Machine-learning estimates, not calculations

Compound	Symmetry	Case	Method	Remark	Result
tetragonal ZrO2	P42/nmc	Au interstitial migration, charge state -1	surrogate r2SCAN meta-GGA	-	migration barrier 1.35 eV
cubic diamond (C)	-	P_C-Cu_i pair	surrogate HSE06 hybrid DFT	shallow levels aren't counted	(+/0) donor level above the valence band 2.77 eV
MgO	Fm-3m	interstitial K next to interstitial K	estimated HSE06 hybrid DFT	shallow levels aren't counted	(2+/0) transition level above the valence band 6.48 eV
4H-SiC	P63mc	In on C's site next to Ti on Si's site	ML-estimated HSE06 hybrid DFT	-	pairing energy (EF at the CBM, isolated defects minus complex) 0.44 eV